{"compound": "aluminum tetraoxycarbide", "space_group": "Cmc21", "system": "Ni-on-C substitution, in the growth limit that most favours this defect", "method": "ML-r²SCAN with HSE06 band edges", "remark": "further charges may be stable", "formation energy with Fermi level in mid gap [eV]": 4.3}
{"compound": "magnesium boron nitride", "space_group": "P4/mmm", "system": "Au-on-B substitution", "method": "an ML model of the study of a defect (r²SCAN, against HSE06's band edges)", "remark": "further charges may be stable", "defect's formation energy in mid-gap, under the growth that favours it [eV]": 3.9}
{"compound": "zinc oxide", "space_group": "P63mc", "system": "F-on-O substitution, in the growth limit that most favours this defect", "method": "ML-r²SCAN with HSE06 band edges", "remark": "further charges may be stable", "formation energy with Fermi level in mid gap [eV]": -0.7}
{"compound": "yttrium tantalate", "space_group": "C2/c", "system": "Al-on-Y substitution, in the growth limit that most favours this defect", "method": "ML-r²SCAN with HSE06 band edges", "remark": "further charges may be stable", "formation energy with Fermi level in mid gap [eV]": 1.8}